| crystal | theory | remark | formation energy [eV/atom] |
|---|---|---|---|
| amorphous GeAsSe (atomic ratio Ge:As:Se = 20:22:58) | ML-r2SCAN+rVV10 | a learned potential made the glass | -0.12 |
| amorphous W16.3Hf10.7La1.1O71.9 | ML-r2SCAN+rVV10 | a learned potential made the glass | -2.77 |
| amorphous Zr45Fe27Hf15Si13 oxide | ML-r2SCAN+rVV10 | a learned potential made the glass | -3.25 |
| amorphous Si20.8Al10Mg6.3O62.9 | ML-r2SCAN+rVV10 | a learned potential made the glass | -3.03 |
| amorphous SnSiTeSe (atomic ratio Sn:Si:Te:Se = 6:15:61:18) | ML-r2SCAN+rVV10 | a learned potential made the glass | -0.05 |
| amorphous NiCOH (atomic ratio Ni:C:O:H = 16:60:7:17, mass density 2.348 g cm⁻³) | ML-r2SCAN+rVV10 | a learned potential made the glass | 0.16 |
| amorphous Zn41.6B4.4Ca2.9O51.1 | ML-r2SCAN+rVV10 | a learned potential made the glass | -1.75 |
| amorphous W23.2B2.9O73.9 | ML-r2SCAN+rVV10 | a learned potential made the glass | -2.21 |
| amorphous Ti91Sc9 oxynitride with 50% N | ML-r2SCAN+rVV10 | a learned potential made the glass | -2.36 |
| amorphous GeN (atomic ratio Ge:N = 84:16, mass density 2.543 g cm⁻³) | ML-r2SCAN+rVV10 | a learned potential made the glass | 0.25 |
| amorphous In36Al31Zn24Ga9 oxide | ML-r2SCAN+rVV10 | a learned potential made the glass | -2.20 |
| amorphous SiCF (atomic ratio Si:C:F = 63:6:31, mass density 2.402 g cm⁻³) | ML-r2SCAN+rVV10 | a learned potential made the glass | -0.69 |
| amorphous Sb48Ge18S13Se21 | ML-r2SCAN+rVV10 | a learned potential made the glass | -0.03 |
| amorphous Si24.7La9.7Ba6.1O38.7N20.8 | ML-r2SCAN+rVV10 | a learned potential made the glass | -2.56 |
| amorphous Hf13Al13P8.2O65.9 | ML-r2SCAN+rVV10 | a learned potential made the glass | -3.22 |
| amorphous Ta23Zr5.1Bi1.8O70.2 | ML-r2SCAN+rVV10 | a learned potential made the glass | -3.06 |
| amorphous Hf26.8B14.4O25.9N32.9 | ML-r2SCAN+rVV10 | a learned potential made the glass | -2.25 |
| amorphous Si29.3Ge4O66.7 | ML-r2SCAN+rVV10 | a learned potential made the glass | -2.82 |
| amorphous Ga29.4Ti4.6Zr4.2O61.8 | ML-r2SCAN+rVV10 | a learned potential made the glass | -2.38 |
| amorphous GeAsTeSe (atomic ratio Ge:As:Te:Se = 32:4:47:17) | ML-r2SCAN+rVV10 | a learned potential made the glass | 0.00 |
| amorphous HfTiTe (atomic ratio Hf:Ti:Te = 19:16:65) | ML-r2SCAN+rVV10 | a learned potential made the glass | -0.60 |
| amorphous GeSbTe (atomic ratio Ge:Sb:Te = 21:73:6) | ML-r2SCAN+rVV10 | a learned potential made the glass | 0.15 |
| amorphous W15.5Si12.7O71.8 | ML-r2SCAN+rVV10 | a learned potential made the glass | -2.48 |
| amorphous In26.5Ca16.9O56.6 | ML-r2SCAN+rVV10 | a learned potential made the glass | -2.22 |
| amorphous CuAl | ML-r²SCAN | a learned potential made the glass | -0.15 |
| amorphous La95Al5 oxide | ML-r2SCAN+rVV10 | a learned potential made the glass | -3.64 |
| amorphous C58H42 at 1.595 g/cm³ | ML-r2SCAN+rVV10 | a learned potential made the glass | 0.13 |
| amorphous Hf67Si33 oxynitride with 50% N | ML-r2SCAN+rVV10 | a learned potential made the glass | -2.44 |
| amorphous W20.8Zr9.3O47.5N22.4 | ML-r2SCAN+rVV10 | a learned potential made the glass | -2.10 |
| amorphous GeSbTeSe (atomic ratio Ge:Sb:Te:Se = 17:40:20:23) | ML-r2SCAN+rVV10 | a learned potential made the glass | -0.01 |
| amorphous Ti28.7Ge4.7O66.7 | ML-r2SCAN+rVV10 | a learned potential made the glass | -3.07 |
| amorphous Al14.8Si12.3Nb5.4Zn3.6O63.9 | ML-r2SCAN+rVV10 | a learned potential made the glass | -2.93 |